Estimates, from a fitted model

Each compound, then its ML-estimated static dielectric constant
MnGeWO₆: 18
CoZrO₃: 18
Ti₀.₂₆Sn₀.₇₄PbO₃: 210
InCaO3 (Pnma): 18
Dy₂MnZnO₆ (P2₁/c): 19
Ba₁.₉Sr₀.₁YbNbCe₀.₀₁₈O₆.₀₃₆: 35
K₅Cr₂BrO₁₁: 7.0
NbEu₃TiRu₂O₁₃: 29